## BP(110)/PtSi interface
ML-DFT (r2SCAN) results
interfacial energy: 1.46 J m-2

## GaN(000-1)/Er5Si3 interface
ML-DFT (r2SCAN) results
interfacial energy: 0.06 J m-2

## BeTe(001)/Cr interface
ML-DFT (r2SCAN) results
interfacial energy: 2.15 J m-2

## ScNi on H-terminated diamond(001)
ML-DFT (r2SCAN) results
interfacial energy: 1.59 J m-2

## GaSb(110)/YRh2 interface
ML-DFT (r2SCAN) results
interfacial energy: 0.12 J m-2

## HfW2 on GaSb(001)
ML-DFT (r2SCAN) results
interfacial energy: 0.81 J m-2

## CdS(0001)/Ni5Ga3 interface
ML-DFT (r2SCAN) results
interfacial energy: 0.88 J m-2

## Ge(001)/Pd2Ga interface
ML-DFT (r2SCAN) results
interfacial energy: 0.67 J m-2

## VPd3 on BP(001)
ML-DFT (r2SCAN) results
interfacial energy: 0.89 J m-2

## Ge(001)/Ca5Si3 interface
ML-DFT (r2SCAN) results
interfacial energy: -0.25 J m-2

## BeCu on GaN(0001)
ML-DFT (r2SCAN) results
interfacial energy: 0.20 J m-2

## CdS(0001)/Sn interface
ML-DFT (r2SCAN) results
interfacial energy: 0.27 J m-2

## TiN on InAlP2(110)
ML-DFT (r2SCAN) results
interfacial energy: 1.76 J m-2

## AlGaAs2(110)/AuAl2 interface
ML-DFT (r2SCAN) results
interfacial energy: 0.95 J m-2

## AuCu3 on AlGaAs2(001)
ML-DFT (r2SCAN) results
interfacial energy: 0.92 J m-2

## GaN(0001)/Mo interface
ML-DFT (r2SCAN) results
interfacial energy: 1.62 J m-2

## AlGaSb2(001)/PtPb4 interface
ML-DFT (r2SCAN) results
interfacial energy: 0.46 J m-2

## YPt3 on AlGaSb2(001)
ML-DFT (r2SCAN) results
interfacial energy: -0.07 J m-2

## AuGa on AlAs(001)
ML-DFT (r2SCAN) results
interfacial energy: 0.71 J m-2

## BeTe(001)/CaGe interface
ML-DFT (r2SCAN) results
interfacial energy: -0.71 J m-2

## AlGaAs2(001)/VRh interface
ML-DFT (r2SCAN) results
interfacial energy: 0.50 J m-2

## InAlP2(001)/NiAs2 interface
ML-DFT (r2SCAN) results
interfacial energy: 0.90 J m-2

## BeTe(001)/ScAg4 interface
ML-DFT (r2SCAN) results
interfacial energy: 0.19 J m-2

## Ni2In3 on GaP(001)
ML-DFT (r2SCAN) results
interfacial energy: 0.96 J m-2

## CdSe(0001)/ScB2 interface
ML-DFT (r2SCAN) results
interfacial energy: -0.05 J m-2

## 3C-SiC(001)/TaRu interface
ML-DFT (r2SCAN) results
interfacial energy: 1.04 J m-2

## GaAs(110)/Hf2Cu interface
ML-DFT (r2SCAN) results
interfacial energy: -0.05 J m-2

## GaSb(110)/TaNi2Ga interface
ML-DFT (r2SCAN) results
interfacial energy: 0.82 J m-2

## Cu2Sb on GaN(000-1)
ML-DFT (r2SCAN) results
interfacial energy: 1.37 J m-2

## AlSb(001)/NbRh3 interface
ML-DFT (r2SCAN) results
interfacial energy: 0.11 J m-2

## ScNi2 on InP(001)
ML-DFT (r2SCAN) results
interfacial energy: -0.32 J m-2